A fitted model's guesses for known or invented materials (not first-principles results)

ML-HSE06 hybrid DFT run on (001) NbPa₃Sr₈Sb₄O₁₂ surface (C2), from the bulk band edges finished: ionisation energy = 3.02 eV
ML-HSE06 hybrid DFT run on NbLi₃Ca₂O₆ (P1̄) finished: ε∞ = 3.47
ML-r2SCAN meta-GGA run on amorphous Cu₀.₆₄Ta₀.₁₈Mg₀.₁Zr₀.₀₈ (remark: a learned potential made the glass) finished: E_form = 0.08 eV atom⁻¹
ML-HSE06 hybrid DFT run on IrAl₃O₆ (R3) finished: predicted band-gap energy = 4.71 eV